Estimated by a model fitted to DFT

rhombohedral Sr2NI(11-20) on a hexagonal CdS(10-10) substrate was studied in ML-estimated r2SCAN+rVV10, where its work of separation per unit area equals 0.81 J m-2. Within ML-estimated r2SCAN+rVV10, Cd(0001) on a B-terminated TiB2(0001) (aluminium diboride type) substrate (remark: this method has passed no lab check, and failed one on pairs that react) is found to have an interface separation energy of 2.11 J m-2. Within ML-estimated r2SCAN+rVV10, face-centered cubic Ag(110) on a tetragonal TiAl(110) substrate is found to have a work of separation per unit area of 2.45 J m-2. Within ML-estimated r2SCAN+rVV10, Pm-3m Pd3Sn(100) on C2/m PaOBr3(10-1) (remark: this method failed a lab check: work of separation) is found to have a work of separation per unit area of 0.66 J m-2.